Machine-learning estimates, not calculations

ML-estimated HSE06 predicts that a complex of P on the Cu sublattice and the I-on-O substitution at nearest-neighbour separation in cuprite Cu2O (remark: shallow levels aren't counted) has a thermodynamic 0/-1 level above the valence band of 1.59 eV.

ML-predicted HSE06 gives Y at a site normally held by Zr and an extra Li atom between lattice sites on neighbouring sites in monoclinic ZrO2 (remark: shallow levels aren't counted) a 0/-1 charge-state transition energy above the VBM of 5.2 eV.

ML-estimated HSE06 predicts that C at a site normally held by La with substitutional C on the La site as its nearest neighbour in A-La2O3 has a binding energy (positive if they attract) (between neutral defects) of 3.64 eV.

estimated HSE06 predicts that the Y_Sr-V_Ti complex in tetragonal SrTiO3 has a binding energy of the -3 complex of 0.11 eV.